crystal	space group	functional	resistivity times mean free path along worst axis [×10⁻¹⁶ Ω m²]
In4Ni2Mg5	Pbam, no. 55	ML-DFT (r2SCAN)	21